Approximate values from a learned model:

According to ML-r2SCAN+rVV10 with HSE06 band edges, the rhombohedral Pd20Te7 (01-12)/hexagonal AlN (10-10) contact, lattice match 2 (remark: this method failed a lab check) has an electron barrier of 3.33 eV.
At the ML-r2SCAN level, a dilute Ba solute in Mo [Im-3m] shows a heat of solution from its element of 6.23 eV.